Machine-learning estimates, not calculations

compound  case  functional  result
wurtzite BeO  Ti_i(+3)  ML-estimated r2SCAN  activation energy for migration 1.92 eV
ZrO2  diffusing Mn interstitials [+3], tetragonal  ML-r2SCAN  long-range migration barrier 2.12 eV
3C-SiC  interstitial In with charge +3  ML-predicted r2SCAN  migration barrier 3.37 eV
InGaAs2  Hf interstitial carrying total charge +4, ordered zinc-blende  ML-HSE06  hopping barrier for long-range diffusion 1.76 eV